{"formula": "Na2AgAlP2", "sg": "P-1", "case": "Cr dopant on an Ag site (Cr_Ag)", "xc": "ML-r2SCAN with HSE06 band edges", "remark": "further charges may be stable", "transition level above valence band (+1/0) [eV]": 0.6}
{"formula": "Cd2ZnTe2Se", "sg": "Cmc21", "case": "Al on Zn's site", "xc": "ML-r2SCAN+rVV10 with HSE06 band edges", "remark": "further charges may be stable", "transition level above valence band (+1/0) [eV]": 1.8}
{"formula": "Ac2Se3", "sg": "C2/m", "case": "Dy dopant on an Ac site (Dy_Ac)", "xc": "ML-r2SCAN with HSE06 band edges", "remark": "further charges may be stable; 4f levels left out", "transition level above valence band (+1/0) [eV]": 0.0}
{"formula": "Li2O(SO3)2", "sg": "Pba2", "case": "N dopant on an O site (N_O)", "xc": "ML-r2SCAN+rVV10 with HSE06 band edges", "remark": "further charges may be stable", "transition level above valence band (+1/0) [eV]": 1.0}
{"formula": "Ba2In2O5", "sg": "C2/m", "case": "F dopant on an O site (F_O)", "xc": "ML-DFT-HSE06", "remark": "further charges may be stable", "transition level above valence band (+1/0) [eV]": 2.8}
{"formula": "ordered Mg0.2Cd0.8S", "sg": "R3m", "case": "Tb dopant on a Cd site (Tb_Cd)", "xc": "ML-DFT-HSE06", "remark": "further charges may be stable; 4f levels left out", "transition level above valence band (+1/0) [eV]": 2.4}
{"formula": "Na4Zn3Se5", "sg": "Cm", "case": "F dopant on a Se site (F_Se)", "xc": "ML-DD-RSH-CAM", "remark": "further charges may be stable", "transition level above valence band (+1/0) [eV]": 2.7}
{"formula": "BaCuScS2Se", "sg": "Cmcm", "case": "Fe dopant on a Ba site (Fe_Ba)", "xc": "ML-DFT-HSE06", "remark": "further charges may be stable", "transition level above valence band (+1/0) [eV]": 0.1}
{"formula": "Cd3BeSe4", "sg": "P-43m", "case": "In dopant on a Cd site (In_Cd)", "xc": "ML-DFT-HSE06", "remark": "further charges may be stable", "transition level above valence band (+1/0) [eV]": 2.1}
{"formula": "Sc2S3", "sg": "Fddd", "case": "Zr dopant on a Sc site (Zr_Sc)", "xc": "ML-r2SCAN with HSE06 band edges", "remark": "further charges may be stable", "transition level above valence band (+1/0) [eV]": 1.9}
{"formula": "Hf3N4", "sg": "I-43d", "case": "N monovacancy (V_N)", "xc": "ML-DFT-HSE06", "remark": "further charges may be stable", "transition level above valence band (+1/0) [eV]": 1.9}
{"formula": "MgY2O4", "sg": "P4122", "case": "F dopant on an O site (F_O)", "xc": "ML-r2SCAN with HSE06 band edges", "remark": "further charges may be stable", "transition level above valence band (+1/0) [eV]": 5.2}